Formula, Theory, Remark, Result
a-Ge-O-N (N/(N+O) = 0.34), ML-r2SCAN meta-GGA, a learned potential made the glass, predicted Eg including tail states 2.51 eV
"a-Ga–Si–Se (22 at.% Ga, 10 at.% Si and 68 at.% Se)", ML-HSE06 hybrid DFT, a learned potential made the glass, predicted band gap (tail states excluded) 2.29 eV